Estimates, from a fitted model

For each compound: ML-estimated formation enthalpy [eV atom⁻¹]; ML-estimated mean atomic volume [Å³]; ML-estimated highest zone-center phonon frequency [cm⁻¹]; ML-estimated hardness H [GPa]
Li4V3Ga3B4S16: -1.00, 17.76, 753, 4.2
Cs3KW2O8: -2.36, 21.5, 923, 1.7
Na2Ca3Ga6S13: -1.37, 21.9, 416, 3.1
LaGe2: -0.71, 23.4, 225, 2.9
monoclinic rubidium selenide Rb9Se2 (P21/m): -0.62, 68.3, 118, 0.20
Sn2.152Pd0.954Pb0.8Au2.094 intermetallic: -0.28, 21.5, 173, 2.3
CdSeO4: -1.09, 13.36, 895, 2.6
Rh3B4: -0.31, 9.67, 742, 15
yttrium palladium fluoride YPdF6: -2.84, 14.71, 599, 3.4
VS0.9908Se0.0522: -1.14, 14.33, 391, 5.0
CdH2S2: -0.39, 18.09, 2685, 1.1
OCo2: -0.69, 10.38, 467, 4.6
orthorhombic Mo0.14Pt1.86 intermetallic (Pmma): -0.03, 15.09, 196, 1.4
AsIF10: -1.86, 15.07, 819, 1.5
Ga2NiHg12As6O25: -1.10, 15.43, 836, 2.5
orthorhombic perovskite KCaCl3: -2.59, 28.4, 272, 0.45
O6TaTi2: -3.18, 10.96, 827, 11
CeYS3: -2.40, 23.3, 314, 3.2
HBrO3: -0.25, 12.95, 1763, 1.8
KEuH3: -0.53, 18.00, 973, 1.8
Sc4GeO4: -3.02, 14.29, 591, 10
potassium ruthenium fluoride K2RuF6: -2.57, 14.97, 603, 2.3
tetragonal Br4PdTl2 (P4/mmm): -0.76, 34.3, 226, 0.55
strontium promethium oxide SrPm4O7: -3.65, 15.28, 606, 7.9
rubidium nitride RbN: -0.13, 26.1, 1408, 1.0
aluminum germanide AlGe: -0.05, 20.3, 332, 4.1
sodium molybdenum phosphide Na3MoP3: -0.48, 22.7, 470, 2.8
lithium silver selenide LiAg3Se2: -0.44, 20.2, 276, 0.56
Cd4As2S7: -0.50, 23.3, 389, 1.4
La5Bi3 intermetallic: -0.97, 33.5, 136, 2.0
LiAlH2CO5: -2.07, 9.32, 3304, 3.2
tetragonal I2Li4O (I4/mmm): -1.65, 18.90, 508, 1.2